{"compound": "C2H8Na2N8O8", "space_group": "C2/c", "method": "ML-r2SCAN+rVV10", "energy difference between the first and second conduction bands [eV]": 0.01}
{"compound": "Cs2Rb3KI6", "space_group": "C2/m", "method": "ML-r2SCAN+rVV10", "energy difference between the first and second conduction bands [eV]": 0.84}
{"compound": "FrCsNaSbBr3Cl3", "space_group": "Fm-3m", "method": "ML-r2SCAN+rVV10", "energy difference between the first and second conduction bands [eV]": 0.56}
{"compound": "Cr4CdH8S16N10", "space_group": "P2_1/c", "method": "ML-r2SCAN+rVV10", "energy difference between the first and second conduction bands [eV]": 0.00}
{"compound": "LaSc(PO4)2", "space_group": "P-3m1", "method": "ML-r2SCAN", "energy difference between the first and second conduction bands [eV]": 0.17}
{"compound": "CsK2SrCl5", "space_group": "Immm", "method": "ML-r2SCAN+rVV10", "energy difference between the first and second conduction bands [eV]": 0.87}
{"compound": "LiSr2AsSe", "space_group": "P63/mmc", "method": "ML-r2SCAN+rVV10", "energy difference between the first and second conduction bands [eV]": 0.24}
{"compound": "BaIn2Se4", "space_group": "P4_2/mmc", "method": "ML-r2SCAN+rVV10", "energy difference between the first and second conduction bands [eV]": 0.63}
{"compound": "CaGaN7O20", "space_group": "C2/c", "method": "ML-r2SCAN", "energy difference between the first and second conduction bands [eV]": 0.00}
{"compound": "PtGeS3", "space_group": "C2/m", "method": "ML-r2SCAN+rVV10", "energy difference between the first and second conduction bands [eV]": 0.50}
{"compound": "C16H14N6O", "space_group": "P-1", "method": "ML-r2SCAN+rVV10", "energy difference between the first and second conduction bands [eV]": 0.07}
{"compound": "K2MgPbS4", "space_group": "I-42m", "method": "ML-r2SCAN+rVV10", "energy difference between the first and second conduction bands [eV]": 2.58}